orthorhombic GeS(001)/cubic BeSe(110) interface
functional: ML-r2SCAN+rVV10 with HSE06 band edges
valence-band offset (GeS minus BeSe): 0.78 eV

Ti3AgAu2Al3 [No. 63]
functional: ML-r2SCAN meta-GGA
compression modulus: 130 GPa

amorphous In22.7Zn7.4W7.1O62.8
functional: ML-r2SCAN+rVV10
remark: a learned potential made the glass
modulus of elasticity: 90 GPa

Sr19In9O9 [No. 147]
functional: ML-r2SCAN+rVV10
estimated E_gap: 0.00 eV

Bi7O13 [No. 2]
functional: ML-r2SCAN+U
G-modulus: 39.2 GPa

BaCuO2 [P4/mmm]
functional: ML-r2SCAN+U
G-modulus: 58 GPa

Nb2CS2/single-layer HfSe2
functional: ML-r2SCAN+rVV10
unrelaxed work of adhesion: 0.28 J/m²

junction between Ba0.5Pb0.5Zr0.5Ti0.5O3 and LaScO3 grown on K0.5Na0.5TaO3(001)
functional: an ML model of a dielectric-dependent hybrid+SOC
remark: this method failed a lab check
valence-band offset (Ba0.5Pb0.5Zr0.5Ti0.5O3 minus LaScO3): 0.67 eV

Zn3Ta6O11 [No. 164], temperature: 300
functional: ML-r2SCAN meta-GGA
isotropic average of the lattice thermal conductivity tensor at 300 K without isotopic disorder (phonon Boltzmann equation, r2SCAN meta-GGA): 12.1 W/mK

SrBi2 [No. 12]
functional: ML-r2SCAN+rVV10
E_f: -0.66 eV atom⁻¹

Ca2SiO4 [Fddd], Al on Si's site
functional: ML-HSE06 hybrid DFT
remark: further charges may be stable
transition level ε(0/−1) measured from the VBM: 1.12 eV

antimony [No. 166], Hf at infinite dilution
functional: ML-r2SCAN+rVV10
solution enthalpy referenced to the pure solute element: 0.71 eV